# Surrogate-model predictions for materials that may not exist

the junction between AlGaSb (87.5% Al) and Hg0.125Mg0.875S0.375Se0.625 (substrate: InP(001)) was studied in ML-HSE06 with spin–orbit coupling, where its estimated band gap E_g of Al0.875Ga0.125Sb equals 1.1 eV.

AlCo8 (I4/mmm) was studied in ML-r2SCAN, where its imaginary part of the dielectric constant at a wavelength of 633 nm equals 21.